VAgP2S6 in bilayer form by ML-r2SCAN+rVV10 (remark: this method failed a lab check) => work of separation 0.249 J/m²
Tl2Te2O5(TeO3)2 (P21/c) by ML-DFT (r2SCAN) => mean lattice thermal conductivity with one isotope of each element at 300 K by the Boltzmann equation in r2SCAN 1.08 W/(m K)
Sr40Al2In3Ga10 (I4/mmm) by ML-DFT (r2SCAN) => shear modulus 14.2 GPa
GaN channel with an a-Sc0.9B0.1N dielectric by ML-r2SCAN with hybrid band edges (remark: a learned potential made the glass; this method failed a lab check) => electron barrier 0.38 eV